Predictions of a model fitted to DFT for materials that may not exist:

Calculations on hexagonal Y13Pu2Ga2Te3P3 (P6_3/mmc) with ML-r2SCAN+rVV10 yield an ε_2 at 0.5 eV excluding the intraband (Drude) term of 40.7.
With ML-r2SCAN, we obtain for Ag4GaIn2 (C2/m) an ε_2 at 0.5 eV excluding the intraband (Drude) term of 98.
With ML-r2SCAN+rVV10, we obtain for tetragonal AgMgIn2Se4 (I-42m) an ε_2 at 0.5 eV excluding the intraband (Drude) term of 2.40.
With ML-r2SCAN, we obtain for orthorhombic WPtRh2 (Pmmn) an ε_2 at 0.5 eV excluding the intraband (Drude) term of 70.